Estimates, from a fitted model

Columns: ML-estimated formation enthalpy [eV atom⁻¹]; ML-estimated mean atomic volume [Å^3]; ML-estimated Debye temperature Θ_D [kelvins]; ML-estimated bulk modulus [GPa]; ML-estimated Young modulus [GPa]
Rb6PdRu3F20 -2.45, 16.4, 220, 27.8, 32.5
FeSiAg2S4 -0.56, 20, 250, 65, 55
Ba2Ag6O5 -1.01, 18.2, 190, 59, 47.0
Fe0.68Cr1.32O3 -2.15, 10.2, 600, 196, 216
CuAu6 -0.01, 16.3, 180, 169, 85
MnIrO4 -1.33, 10.0, 510, 268, 271
InHg2 -0.07, 24, 90, 42.3, 18.7
CaGe5 -0.23, 21, 300, 61, 90
La4Cl5 (C2/m) -2.08, 29, 210, 38.7, 43.7
YHoS3 -2.36, 22, 300, 78, 89
fergusonite-type TaEuO4 -3.44, 12.5, 400, 171, 194
Co5Cu3 0.05, 11.4, 400, 157, 175
Ba3Yb2Ce3B2O15 -3.47, 14.5, 340, 108, 124
SrSb2 -0.70, 31, 200, 32.9, 48.7
Nd11Ta5O29 -3.62, 14.1, 400, 143, 183
CrPd3 -0.11, 14.5, 310, 167, 178
Cs0.001MnH0.019O2.01 (P42/mnm, tetragonal) -1.80, 9.4, 700, 215, 269
PF3 -2.43, 17.5, 160, 5.1, 9.2
NbPO4 -2.65, 12.7, 450, 60, 113
In4Y2O9 -2.61, 13.4, 450, 165, 174
ZrCr (Pm-3m, cubic) -0.04, 17.4, 290, 116, 91
LaGe2 -0.71, 23, 240, 71, 70
YIO4 -1.94, 14.2, 330, 88, 96
La9Si10 -0.80, 25, 320, 73, 107
Cs2Tl4Sn4S11 -0.65, 29, 150, 18.5, 26.2
K5NaS3 -1.32, 31, 260, 22.8, 28.9
P4Ir3 -0.73, 14.8, 420, 238, 318
Eu2Pb2O7 -2.19, 14.1, 350, 160, 174
Eu2Ge2O7 -2.72, 13.5, 390, 123, 139
CsCeInBSe5 -1.18, 30, 160, 22.9, 32.0
Rb2PtCl4 -1.58, 32, 150, 13.4, 18.2
Cd4O3 -1.08, 15.4, 250, 99, 79